| Crystal | Space group | System | Method | Remark | Result |
|---|---|---|---|---|---|
| Cmc21 Rb2S3(110) on P63/mmc MoTe2(0001) | - | - | ML-r2SCAN+rVV10 | this method failed a lab check | work of separation 0.2 J/m² |
| monolayer HfS2 on Ta(111) | - | - | ML-r2SCAN+rVV10 | - | unrelaxed work of separation 2.4 J/m² |
| AgBiSe2 | Pnna | - | ML-r²SCAN | - | shear modulus 14 GPa |
| ZnBe3Te4 | P-43m, cubic | Mg_Be, optimal growth conditions for forming the defect | ML-r2SCAN with HSE06 band edges | further charges may be stable | formation energy with Fermi level in mid gap 0.3 eV |
| TcRu3 | P4/mmm, tetragonal | ruthenium–technetium anti-site defect pair, charge: 0 | ML-r²SCAN | - | energy to exchange two nearby atoms 0.0 eV |
| ScRe3Ti2 | P63/mmc | - | ML-r²SCAN | - | estimated band gap 0.0 eV |
| Ru2P/BeTe(110) Schottky contact | - | - | ML-r²SCAN | - | interface energy 1.0 J/m² |
| Au3Cu/BAs(001) Schottky contact | - | - | ML-r2SCAN with HSE06 band edges | this method failed a lab check | electron barrier 1.3 eV |
| ScRuPb | Pnma | - | ML-r²SCAN | - | phonon-limited resistivity at 300 K 65 μΩ cm |
| FrK2Ga(PO4)2 | P63/mmc | - | ML-r²SCAN | - | electron effective mass 0.5 electron masses |
| Ti2N/AlP(001) Schottky contact | - | - | ML-r2SCAN with HSE06 band edges | this method failed a lab check | electron barrier 0.6 eV |
| YNiSb(110)/PtF4(110) heterointerface | - | - | ML-r2SCAN+rVV10 with HSE06 band edges | - | valence offset (film less substrate) 2.0 eV |
| AgSeH | Ama2, orthorhombic | V_H[0], μ_H at the H-rich limit | ML-r2SCAN+rVV10 | - | formation energy 0.6 eV |
| a-TaZrCaMo (atomic ratio Ta:Zr:Ca:Mo = 32:28:24:16) | - | - | ML-r²SCAN | a learned potential made the glass; the modulus is about 15% above a fully relaxed glass's | Young's modulus 51 GPa |
| InAl7Sb8 | F-43m | Sb migration by the vacancy mechanism, charge: -3, path: the easiest | ML-r2SCAN+rVV10 on a learned potential's paths | - | migration barrier 2.0 eV |
| Ti3Ge | P4_2/n, tetragonal | (110) surface plane | ML-r²SCAN | - | work function 3.6 eV |
| Co3Si5 | P-6m2, hexagonal | - | ML-r²SCAN | - | plasma frequency 4.5 eV |
| Th12U8Re7Rh7 | Cmcm, orthorhombic | - | ML-r²SCAN | - | plasma frequency 1.6 eV |
| non-crystalline TiSiB (atomic ratio Ti:Si:B = 54:29:17) | - | - | ML-r²SCAN | a learned potential made the glass | formation energy -0.5 eV/atom |
| copper indium selenide | I-42d, tetragonal | Na_i | an ML model of the study of a defect (r2SCAN, against HSE06's band edges) | further charges may be stable | defect's formation energy in mid-gap, under the growth that favours it 1.1 eV |
| LiAgAl2Se4 | I-4, tetragonal | (110) surface plane | ML-r2SCAN+rVV10 | - | surface energy 0.6 J/m² |
| AgAuInAlTe4 | I-4, tetragonal | Ni_Ag | ML-r2SCAN+rVV10 with HSE06 band edges | further charges may be stable | transition level above valence band (+1/0) 0.3 eV |
| In0.5625Ga0.4375P/GaP on Ge(110) | - | - | ML-HSE06 + SOC | this method failed a lab check | hole barrier from the first layer into the second -0.1 eV |
| TiN(001) coating on SiC(110) (zinc blende structure) | - | - | ML-r2SCAN+rVV10 with HSE06 band edges | - | electron barrier 0.6 eV |
| B6P(10-11) contacted by NiSi2(110) | - | - | ML-r2SCAN+rVV10 with HSE06 band edges | this method failed a lab check | electron barrier 1.4 eV |
| Ta/AlGaN2(000-1) Schottky contact | - | - | ML-r²SCAN | - | interface energy -0.3 J/m² |
| PdSn/c-BN(001) Schottky contact | - | - | ML-r2SCAN with HSE06 band edges | this method failed a lab check | electron barrier 3.3 eV |
| Tl2CdGeTe4 | I-42m | - | ML-r2SCAN+rVV10 | - | mean lattice thermal conductivity with one isotope of each element at 300 K by the Boltzmann equation in r2SCAN 0.4 W/(m K) |
| Ca4Sb2O | I4/mmm, tetragonal | (001) surface plane | ML-r²SCAN | - | ionization energy 3.8 eV |
| AgNpO4 | P2_1/c, monoclinic | - | ML-r²SCAN | - | electron effective mass 4 electron masses |
| ScSr(O2)2 | C2/m | (010) surface, from the bulk band edges | ML-HSE06 | - | ionization energy 5.3 eV |
| Rh(111) on Ti-ended Ti2SC(0001) (211 MAX structure) | - | - | ML-r2SCAN+rVV10 | this method failed a lab check | work of separation 5.8 J/m² |